CaMgAlCN (No. 156)
functional: ML-HSE
predicted E_gap: 2.24 eV

K3BaCuHg2Br11 (No. 12)
functional: ML-r²SCAN+U+rVV10
effective hole mass: 3.5 m_0

PoSO4 (No. 9)
functional: ML-r²SCAN+rVV10
predicted E_gap: 2.66 eV

NbIr(101) on a bismuth(0001) substrate
functional: ML-r²SCAN+rVV10
remark: this method failed a lab check
work of separation (WoS): 1.70 J m-2

CsTaMoO6 (No. 187)
functional: ML-r²SCAN
formation enthalpy: -2.54 eV per atom

AuSn(10-11)/CaPtO3(110) contact
functional: ML-r²SCAN+rVV10 with HSE06 band edges
remark: this method failed a lab check
n-type Schottky barrier height: 2.01 eV

La4BiNTe (No. 63)
functional: ML-r²SCAN
predicted E_gap: 0.00 eV

Cd3In2Te6 (No. 146)
functional: ML-r²SCAN+rVV10
formation enthalpy: -0.47 eV per atom

Pa2MnPbBr12 (No. 198)
functional: ML-r²SCAN+rVV10
electron band mass: 32 m_0

C12H14O4S (No. 4), (100) surface plane, from the bulk band edges
functional: ML-HSE
valence band maximum below the vacuum level: 6.04 eV

AgAsS3 (No. 5)
functional: ML-r²SCAN+rVV10
formation enthalpy: -0.06 eV per atom

Ca3AlP3 (No. 62)
functional: ML-r²SCAN
formation enthalpy: -1.28 eV per atom